According to ML-r2SCAN, monoclinic Ba2La10Zn4Ni in Pm, no. 6 has a ρλ figure of merit along the worst transport axis of 55 ×10⁻¹⁶ Ω m². According to ML-r2SCAN, orthorhombic Ac2Al3Si in I2_12_12_1, no. 24 has a ρλ figure of merit along the worst transport axis of 33.2 ×10⁻¹⁶ Ω m². According to ML-r2SCAN, triclinic Sr4Cu4SbAs2P in P1, no. 1 has a ρλ figure of merit along the worst transport axis of 601 ×10⁻¹⁶ Ω m². According to ML-r2SCAN, tetragonal Ca6PrY3InPt in P4/mbm, no. 127 has a ρλ figure of merit along the worst transport axis of 53 ×10⁻¹⁶ Ω m². At the ML-r2SCAN level, hexagonal Zn3Rh4Au2N in P-62m, no. 189 shows a ρλ figure of merit along the worst transport axis of 21.1 ×10⁻¹⁶ Ω m². According to ML-r2SCAN, Sc6TiZnN2 in P4/mmm has a ρλ figure of merit along the worst transport axis of 66 ×10⁻¹⁶ Ω m². According to ML-r2SCAN, tetragonal HfRh2 in I4_1/amd, no. 141 has a ρλ figure of merit along the worst transport axis of 21.0 ×10⁻¹⁶ Ω m². At the ML-r2SCAN level, orthorhombic Li9Al3Sn12Ir6Pt2Rh4 in Cmmm, no. 65 shows a ρλ figure of merit along the worst transport axis of 34.0 ×10⁻¹⁶ Ω m². At the ML-r2SCAN level, orthorhombic TiMnB4 in C222, no. 21 shows a ρλ figure of merit along the worst transport axis of 38.2 ×10⁻¹⁶ Ω m². According to ML-r2SCAN, PaGeTe in P4/nmm has a ρλ figure of merit along the worst transport axis of 97 ×10⁻¹⁶ Ω m². According to ML-r2SCAN, tetragonal Ca6Zn12CuSi9Sn2 in P-4m2, no. 115 has a ρλ figure of merit along the worst transport axis of 163 ×10⁻¹⁶ Ω m². At the ML-r2SCAN+rVV10 level, tetragonal AgSn3Te2 in I4/mmm, no. 139 shows a ρλ figure of merit along the worst transport axis of 25.2 ×10⁻¹⁶ Ω m². According to ML-r2SCAN, orthorhombic Y2ScTi2Zn5Ag in Cmcm, no. 63 has a ρλ figure of merit along the worst transport axis of 45.3 ×10⁻¹⁶ Ω m². At the ML-r2SCAN+rVV10 level, Y6AuS2 in P-62m shows a ρλ figure of merit along the worst transport axis of 62 ×10⁻¹⁶ Ω m². At the ML-r2SCAN level, monoclinic Ca3Ni4Ga7 in C2/m, no. 12 shows a ρλ figure of merit along the worst transport axis of 31.0 ×10⁻¹⁶ Ω m². According to ML-r2SCAN, monoclinic Mn4Zn3InFe4Ir2Pt2 in C2/m, no. 12 has a ρλ figure of merit along the worst transport axis of 26.7 ×10⁻¹⁶ Ω m².